Estimated by a model fitted to DFT

[ML-estimated r²SCAN+rVV10] Sr2Sn (001) covered by YGe3 (010) (remark: this method failed a lab check: work of separation): work of separation = 1.49 J/m²
[ML-estimated r²SCAN+rVV10] P63/mcm Mn5Ge3(10-10) on Fm-3m Au(111): work of separation = 2.39 J/m²
[ML-estimated r²SCAN+rVV10] SrSnO3 (001) covered by Nb2B3 (010) (remark: this method failed a lab check: work of separation): work of separation = 3.17 J/m²
[ML-estimated r²SCAN+rVV10] TaBO4 (100) covered by TiSb2 (112) (remark: this method failed a lab check: work of separation): work of separation = 1.51 J/m²
[ML-estimated r²SCAN+rVV10] SrN6 (011) covered by FeB (110) (remark: this method failed a lab check: work of separation): work of separation = 0.65 J/m²
[ML-estimated r²SCAN+rVV10] PrMg (111) covered by β-W (110): work of separation = 3.38 J/m²
[ML-estimated r²SCAN+rVV10] CaMg2N2 (0001) covered by BaAg5 (0001) (remark: this method failed a lab check: work of separation): work of separation = 1.15 J/m²
[ML-estimated r²SCAN+rVV10] Nb3Au (100) covered by LaCuO3 (01-12): work of separation = 7.54 J/m²
[ML-estimated r²SCAN+rVV10] TiN (001) bonded to NbC (110) (remark: this method has passed no lab check, and failed one on pairs that react): work of separation = 2.77 J/m²
[ML-estimated r²SCAN+rVV10] ScPtSb (110) covered by RuB2 (110) (remark: this method failed a lab check: work of separation): work of separation = 2.54 J/m²
[ML-estimated r²SCAN+rVV10] ScPt (110) covered by InBi (001): work of separation = 1.13 J/m²
[ML-estimated r²SCAN+rVV10] SrSn (111) covered by Pt6Si5 (001): work of separation = 2.05 J/m²